{"formula": "NaGeSb", "sg": "P63mc", "case": "at 300 K", "xc": "ML-DFT (r2SCAN)", "isotopically pure lattice thermal conductivity [W m⁻¹ K⁻¹]": 2.27}